Q: What does ML-r2SCAN+U+rVV10 give for calcium hydroxide [C2/m]?
A: The hole effective mass m$_p$* is 2.92 mₑ.

Q: What does ML-r2SCAN+rVV10 give for ScSnTi [P4/nmm]?
A: The formation energy is -0.60 eV atom⁻¹.

Q: What does ML-r2SCAN give for B$_6$O$_{12}$Os(0001) surface [R$\bar{3}$]?
A: The ionization energy is 6.65 eV.

Task: estimate the ML-r2SCAN+rVV10 result for OSSb$_4$Sr$_8$ [I$\bar{4}$].
Answer: shear modulus 24.6 GPa